Source of all values: a machine-learned model estimating the named method's output, not calculations or measurements. Some random noise has been added.

The estimated HSE06 data give the E_bind (neutral defects, positive means attraction) for the As-Ta pair (As_O–Ta_Ge) in tetragonal GeO2 as about 0.56 eV.
The estimated HSE06 total binding energy for a monovacancy with one Mg and two C substituted in its first shell in Ge (germanium) (remark: all defects neutral) is 2.6 eV.
We report the estimated r2SCAN relaxed work of separation for Ag(111) in contact with rutile-structured RuO2(101) across an interface containing H impurities at 3.1e14 cm⁻² (remark: not checked against measurements) as 0.8 J m-2.
According to estimated HSE06, the Eb for neutral defects (energy released on pairing) for a N–H defect pair (N_Ge–Hᵢ) in zinc blende SiGe (atomically ordered alloy) equals 2.2 eV.
In estimated HSE06, the binding energy (positive if they attract) (between neutral defects) associated with an Ag substitutional on Ga complexed with C at an interstitial site in GaAs (gallium(III) arsenide) is 1.5 eV.
Question: For B-terminated aluminium diboride-structured NbB2(0001) coated with Au(111), with 12.0 Ti atoms per square nanometre at the boundary (remark: this method has passed no lab check, and failed one on pairs that react), what is the relaxed separation work in estimated r2SCAN+rVV10? Answer: 4.4 J m-2.
